Within ML-r2SCAN+U, Ba3Mn3Mo4O22W (P-1) is found to have a predicted E_g^dir of 1.8 eV.
Al4Si3O12 (Cmcm) was studied in ML-r²SCAN, where its predicted E_g^dir equals 5.7 eV.
Al2H5Re (I4mm) was studied in ML-HSE, where its predicted E_g^dir equals 2.4 eV.
NaAcMnH6 (P3m1) was studied in ML-HSE, where its predicted E_g^dir equals 2.2 eV.
NaScSeS (P-1) was studied in ML-r2SCAN+rVV10, where its predicted E_g^dir equals 2.3 eV.
Cl4Cs3Fr (Cmmm) was studied in ML-HSE, where its predicted E_g^dir equals 6.0 eV.
C13H14BrNO4 (C2) was studied in ML-HSE, where its predicted E_g^dir equals 4.7 eV.
Within ML-HSE, C26H18As8P6 (P-1) is found to have a predicted E_g^dir of 2.8 eV.
Within ML-r²SCAN, BaHf(AsO4)2 (P-3) is found to have a predicted E_g^dir of 5.1 eV.
Within ML-HSE, CdGeK2S3Se (Pmn2_1) is found to have a predicted E_g^dir of 3.2 eV.
In7O8RhSn (F-43m) was studied in ML-r²SCAN, where its predicted E_g^dir equals 0.7 eV.
GeMgNiO4 (Cmcm) was studied in ML-HSE, where its predicted E_g^dir equals 4.2 eV.
Within ML-HSE, Cs2LiAlF6 (Fm-3m) is found to have a predicted E_g^dir of 9.3 eV.
LaS4Y (P-3) was studied in ML-HSE, where its predicted E_g^dir equals 2.5 eV.
LaPuRb2Te4 (P2/m) was studied in ML-HSE, where its predicted E_g^dir equals 2.0 eV.
Cl6CsK2V (P-1) was studied in ML-HSE, where its predicted E_g^dir equals 3.1 eV.
CsBa2GeAs3 (Ama2) was studied in ML-HSE, where its predicted E_g^dir equals 1.1 eV.
Within ML-HSE, AlIr2Se5Tl (P1) is found to have a predicted E_g^dir of 1.7 eV.
Within ML-r2SCAN+rVV10, InNpTe2 (R3m) is found to have a predicted E_g^dir of 0.8 eV.
Within ML-r²SCAN, BrP7Sr2 (P2_13) is found to have a predicted E_g^dir of 2.5 eV.
Mn3O16Te2Ti3 (Cm) was studied in ML-r2SCAN+U, where its predicted E_g^dir equals 0.7 eV.
Rb2AsOF5 (I4mm) was studied in ML-r²SCAN, where its predicted E_g^dir equals 4.1 eV.
Within ML-HSE, Rb3Cd2NiF9 (P-3m1) is found to have a predicted E_g^dir of 5.5 eV.
Within ML-r2SCAN+U, Co3Ge2H2O8 (Pm) is found to have a predicted E_g^dir of 2.3 eV.
Within ML-GGA-PBEsol, CuTe2Y (R3m) is found to have a predicted E_g^dir of 1.0 eV.
BaCaH6Sr (P1) was studied in ML-r²SCAN, where its predicted E_g^dir equals 3.2 eV.
FGaTe (Pnnm) was studied in ML-HSE, where its predicted E_g^dir equals 3.0 eV.
Br6LaSnTl (P-31c) was studied in ML-r2SCAN+rVV10, where its predicted E_g^dir equals 3.2 eV.
Within ML-HSE, GeO2Sr (P1) is found to have a predicted E_g^dir of 2.3 eV.
Cs3F9Mg2Sn (P-3m1) was studied in ML-r2SCAN+U, where its predicted E_g^dir equals 4.9 eV.
Within ML-r2SCAN+U, CrK9O32P8Sn6 (Pm) is found to have a predicted E_g^dir of 2.1 eV.
Within ML-r²SCAN, Ba4Nb2O9 (C2/c) is found to have a predicted E_g^dir of 3.7 eV.